Approximate values: calculated results with some random noise added.

For the migration energy barrier E_m parallel to the (0 0 1) plane for Ga_i diffusion in bulk 2H-tungsten disulfide (charge state +1) (remark: r2SCAN's barrier changed by -0.15 eV from the smaller supercell to the larger, so it may not be converged in the cell's size), the approximate HSE06 value is 1.5 eV.
For a nearest-neighbor C_i–O_i pair in 4H-silicon carbide (P6_3mc), the approximate r2SCAN charge-state transition level (0/+1) referenced to the VBM is 1.5 eV.
In approximate HSE06, the complex binding energy for neutral defects (positive means attraction) associated with a nearest-neighbor Ca_La–Mg_Al pair in rhombohedral perovskite lanthanum aluminate is 0.36 eV.
For a nearest-neighbor Al_Si–Na_i pair in c-silicon, the approximate HSE06 complex binding energy for neutral defects (positive means attraction) is 1.47 eV.
Checked the approximate r²SCAN+rVV10 W_ad (unrelaxed) for an In(001) contact to monolayer h-BN and got about 0.25 J/m².
